## LaTaCuSi (Pmmm, orthorhombic)
ML-r2SCAN results
plasma frequency: 3.64 eV

## MgZn3B4C2N4 (C2/c)
ML-r2SCAN results
mh*: 0.76 mₑ

## Ti0.7Nb0.3O2.15 on GaN
ML-r²SCAN with hybrid band edges results
remark: a learned potential made the glass; this method failed a lab check
ΔEc (Ti0.7Nb0.3O2.15 relative to GaN): 0.68 eV

## AlIn8SbAs7P (P21, monoclinic)
ML-r²SCAN, quasi-harmonic to first order results
r²SCAN orientation-averaged coefficient of linear thermal expansion at 300 K: 5.5 10⁻⁶/K